Surrogate-model predictions for possibly hypothetical materials (not simulated directly):

Task: estimate the ML-DFT (r2SCAN) result for Ca4NiIn12 (Im-3m).
Answer: interband ε2 at 3 eV 8.3

Q: What does ML-DFT (r2SCAN) give for the (130) surface of BaBiO2Br (Cmcm)?
A: The directionally averaged tensile surface stress is 0.32 N/m.

Task: estimate the ML-r²SCAN+rVV10 result for Sn0.62Ga0.32Ge0.06Ox glass (remark: a learned potential made the glass).
Answer: average nearest-neighbor bond length 2.010 Å

Task: estimate the ML-DFT (r2SCAN) result for AlNb (P21/m).
Answer: bandwidth of hyperbolic dispersion 0.000 eV

Task: estimate the ML-DD-r²SCANH with spin-orbit coupling result for lanthanum monosilicate (C2/c).
Answer: DD-r²SCANH Eg(min. direct) − Eg(fundamental) 0.028 eV

Task: estimate the ML-r²SCAN+rVV10 result for yttrium sesquitelluride (Fdd2).
Answer: cohesive energy (E_coh) 4.87 eV/atom

Q: What does ML-DFT (r2SCAN) give for PbWO3(SO3) (P-1)?
A: The bulk modulus is 52 GPa.

Task: estimate the ML-r²SCAN+rVV10 result for tetragonal Nb3B2(100) on orthorhombic Co2Si(001).
Answer: contact potential difference -0.98 eV

Task: estimate the ML-r²SCAN+U result for Rb3Ni2F7 (I4/mmm).
Answer: vibrational free energy at 298 K -5 meV per atom

Task: estimate the ML-DFT (r2SCAN) result for IrPO4 (I41md).
Answer: vl 6.93 km/s

Task: estimate the ML-DFT (r2SCAN) result for LaFeNi3Pt (P-6m2).
Answer: spin polarization ratio at the Fermi level -51 %

Task: estimate the ML-DFT (r2SCAN) result for Zn2Si2AsP3 (C2).
Answer: Frohlich constant for electrons 0.166

Q: What does ML-DFT (r2SCAN) give for Na15Li15In4Fe4 (Pmn21)?
A: The cell volume per atom is 23.3 Å3/atom.

Task: estimate the ML-DFT (r2SCAN) result for Zn3Mo4Pd3Ru10 (Fddd).
Answer: magnetisation μ0M 0.032 T

Task: estimate the ML-r²SCAN+rVV10 shifted to the HSE06 gap result for TlSmP2Se6 (P21).
Answer: n at 589 nm 3.05

Task: estimate the ML-DFT (r2SCAN) result for Li2BeGeS4 (I-4).
Answer: arithmetic mean of the phonon frequencies 296 cm⁻¹

Task: estimate the ML-r²SCAN+rVV10 result for Ca10La2Ga3CoGeP3 (P4/mmm).
Answer: elastic constant C66 31.1 GPa

Q: What does ML-DFT (r2SCAN) give for Ac4O4Se3 (Amm2)?
A: The square of the maximum thickness-mode electromechanical coupling factor is 4.93 %.

Q: What does ML-r²SCAN+rVV10 give for Y3AgSe2 (Immm)?
A: The minimum unscreened ħω_p over polarizations is 2.61 eV.

Task: estimate the ML-DFT (r2SCAN) result for Sr3Al2Ge3Bi2As10 (Pmc21).
Answer: electron-polaron binding energy Eb 10 meV

Task: estimate the ML-DFT (r2SCAN) result for Ba2ScAlO5 (Ima2).
Answer: refr. index 1.94

Q: What does ML-r²SCAN shifted to the HSE06 gap + spin-orbit coupling give for Mg4Be4Al3InAg4Te16 (C2/c)?
A: The refractive index n (λ → ∞) is 2.70.

Task: estimate the ML-DFT (r2SCAN) result for AgPdS (Pnma).
Answer: vibrational free energy at 100 K 20.0 meV per atom

Task: estimate the ML-DFT (r2SCAN) result for KSr2PaO5 (P21/c).
Answer: predicted minimum direct band gap with spin-orbit coupling 3.52 eV